Estimates from a network trained on simulations for known or invented materials (not calculations):

At the ML-r²SCAN+rVV10 with HSE06 band edges level, P63/mmc Zr(0001) on I-42d CuGaSe2(103) (remark: this method failed a lab check) shows an electron injection barrier of 0.46 eV.
According to ML-r²SCAN+rVV10 with HSE06 band edges, R-3m MoB2(10-14) on Ia-3 AgSbF6(110) (remark: this method failed a lab check) has an electron injection barrier of 0.81 eV.
According to ML-r²SCAN+rVV10 with HSE06 band edges, TbHg (100)/ZnCO3 (10-14) (remark: this method failed a lab check; 4f levels left out) has an electron injection barrier of 1.37 eV.
At the ML-r²SCAN+rVV10 with HSE06 band edges level, I4/mcm TiSb2(101) on F-43m ZnSe(111)A, fit 3 (remark: this method failed a lab check) shows an electron injection barrier of 1.05 eV.
According to ML-r²SCAN+rVV10 with HSE06 band edges, Fm-3m Co(100) on Fm-3m Mg2Si(111) (remark: this method failed a lab check) has an electron injection barrier of -0.07 eV.
At the ML-r²SCAN+rVV10 with HSE06 band edges level, P4/mmm TiAlN2(001) [rock salt (100)] on R-3m NaTlO2(10-14) (remark: this method failed a lab check) shows an electron injection barrier of -0.59 eV.
According to ML-r²SCAN+rVV10 with HSE06 band edges, Cmcm TiSi2(021) on C2/c BiVO4(11-1) (remark: this method failed a lab check) has an electron injection barrier of 0.44 eV.
According to ML-r²SCAN+rVV10 with HSE06 band edges, CoGe (100)/ScPtSb (110) (remark: this method failed a lab check) has an electron injection barrier of 0.81 eV.
According to ML-r²SCAN+rVV10 with HSE06 band edges, I-4 Zr3Te(100) on I4/mmm Ba2ZnN2(001) (remark: this method failed a lab check) has an electron injection barrier of 0.17 eV.
At the ML-r²SCAN+rVV10 with HSE06 band edges level, Fm-3m Pd(110) on Fm-3m SrS(100) (remark: this method failed a lab check) shows an electron injection barrier of 1.35 eV.
At the ML-r²SCAN+rVV10 with HSE06 band edges level, LaNi2 (110)/rhombohedral BaTiO3 (11-20) (remark: this method failed a lab check) shows an electron injection barrier of 0.21 eV.
According to ML-r²SCAN+rVV10 with HSE06 band edges, TaO2 (100)/Sc2O2S (0001) (remark: this method failed a lab check) has an electron injection barrier of 0.55 eV.
At the ML-r²SCAN+rVV10 with HSE06 band edges level, Ti3AlN (100)/Ba4Sb2O (001) (remark: this method failed a lab check) shows an electron injection barrier of -0.02 eV.
According to ML-r²SCAN+rVV10 with HSE06 band edges, Pm-3m TmAu(110) on P-3m1 Ba5Ta4O15(0001) (remark: this method failed a lab check; 4f levels left out) has an electron injection barrier of 0.38 eV.
According to ML-r²SCAN+rVV10 with HSE06 band edges, Ta2Ni (101)/MgIn2S4 (100) (remark: this method failed a lab check) has an electron injection barrier of 0.35 eV.
According to ML-r²SCAN+rVV10 with HSE06 band edges, VNi3 (101)/BaSnF6 (10-10) (remark: this method failed a lab check) has an electron injection barrier of 0.91 eV.